Machine-learning estimates, not calculations

| Compound | Functional | Remark | Result |
|---|---|---|---|
| rhombohedral CsICl2(11-20)/rhombohedral RbYS2(0001) interface | ML-r²SCAN+rVV10 | - | interface separation energy 0.21 J/m2 |
| cubic BaSe(100)/rhombohedral AgInO2(01-12) interface | ML-r²SCAN+rVV10 | - | interface separation energy 0.79 J/m2 |
| CaF2-type NiSi2(111)/cubic ThN(111) interface | ML-r²SCAN+rVV10 | - | interface separation energy 3.91 J/m2 |
| γ-Ni(111)/rhombohedral NaNO3(0001) interface | ML-r²SCAN+rVV10 | this method failed a lab check: work of separation | interface separation energy 1.42 J/m2 |
| monoclinic Ni3Sn4(001)/hexagonal TiB2(10-12) interface | ML-r²SCAN+rVV10 | - | interface separation energy 3.2 J/m2 |
| tetragonal Pb2ZrTiO6(110) [perovskite (100)]/tetragonal AgLaOS(102) interface | ML-r²SCAN+rVV10 | - | interface separation energy 1.47 J/m2 |
| hexagonal MoP(10-11)/cubic Yb(110) interface | ML-r²SCAN+rVV10 | - | interface separation energy 2.39 J/m2 |
| Fd-3m LiGa(100) on Pnnm RuSb2(010) | ML-r²SCAN+rVV10 | this method failed a lab check: work of separation | interface separation energy 1.53 J/m2 |
| Al3Sc(111) deposited on LaOBr(001) | ML-r²SCAN+rVV10 | this method failed a lab check: a work of adhesion's change between two substrates | work of interfacial separation per unit area 0.29 J/m2 |
| monoclinic TaSb2(10-1)/cubic Laves phase LuIr2(111) interface | ML-r²SCAN+rVV10 | - | interface separation energy 2.33 J/m2 |
| hexagonal Ti2GaC(0001)/tetragonal CuGaS2(101) interface | ML-r²SCAN+rVV10 | this method failed a lab check: work of separation | interface separation energy 3.27 J/m2 |
| GdFeO3-type SrRuO3(010)/monoclinic Cu6Sn5(001) interface | ML-r²SCAN+rVV10 | - | interface separation energy 1.71 J/m2 |
| tetragonal CoPt(100)/hexagonal CaAgP(10-10) interface | ML-r²SCAN+rVV10 | this method failed a lab check: work of separation | interface separation energy 3.14 J/m2 |
| orthorhombic YSi(010)/monoclinic As2Te3(001) interface | ML-r²SCAN+rVV10 | this method failed a lab check: work of separation | interface separation energy 1.92 J/m2 |
| tetragonal FePd(001)/hexagonal NbN(10-12) interface | ML-r²SCAN+rVV10 | - | interface separation energy 5 J/m2 |
| tetragonal BaNb4O6(100)/hexagonal NbN(10-10) interface | ML-r²SCAN+rVV10 | - | interface separation energy 3.88 J/m2 |
| cubic SrTl(110)/fcc Cu(100) interface | ML-r²SCAN+rVV10 | - | interface separation energy 2.02 J/m2 |
| Ta(110) deposited on Ta-terminated TaB2(0001) | ML-r²SCAN+rVV10 | this method has passed no lab check, and failed one on pairs that react | work of interfacial separation per unit area 5.76 J/m2 |
| orthorhombic Pd3Te2(010)/B1 HoN(100) interface | ML-r²SCAN+rVV10 | this method failed a lab check: work of separation | interface separation energy 1.7 J/m2 |
| cubic LaCd(100)/cubic Fe(100) interface | ML-r²SCAN+rVV10 | - | interface separation energy 2.44 J/m2 |
| Sb(0001) deposited on VC(110) | ML-r²SCAN+rVV10 | this method has passed no lab check, and failed one on pairs that react | work of interfacial separation per unit area 1.48 J/m2 |
| Pt3Sn(111) on TaN-ended Ta2N(11−21) (ε-Fe2N structure) | ML-r²SCAN+rVV10 | this method has passed no lab check, and failed one on pairs that react | work of interfacial separation per unit area 3.94 J/m2 |
| Pa-3 PdAs2(110) on Pm-3m TaIr3(100) | ML-r²SCAN+rVV10 | - | interface separation energy 3.56 J/m2 |
| Fm-3m K2PdCl6(110) on P-3m1 CaMg2N2(0001) | ML-r²SCAN+rVV10 | - | interface separation energy 1.17 J/m2 |